Machine-learning estimates, not calculations

[ML-estimated HSE06] rutile TiO2 (P42/mnm), Br on O's site next to Cl on O's site (remark: shallow levels aren't counted): (6+/4+) thermodynamic transition level above the valence band edge = 0.32 eV
[ML-estimated HSE06] bixbyite Sc2O3, Cd_Sc–N_i center (remark: shallow levels aren't counted): (2+/+) thermodynamic transition level above the valence band edge = 0.99 eV
[ML-estimated HSE06] cubic Y2O3, Si_Y–K_i center (remark: shallow levels aren't counted): (-/2-) thermodynamic transition level above the valence band edge = 5.23 eV
[ML-estimated HSE06] HfZrO4 (Pc), C on O's site next to Cd on Hf's site, an ordered alloy (remark: shallow levels aren't counted): (2-/4-) thermodynamic transition level above the valence band edge = 3.64 eV